| Compound | Space group | Theory | Intrinsic resistivity at 300 K [uOhm cm] |
|---|---|---|---|
| AlCu₅SbPd₂Ru | P3m1 | ML-DFT-r2SCAN | 17.3 |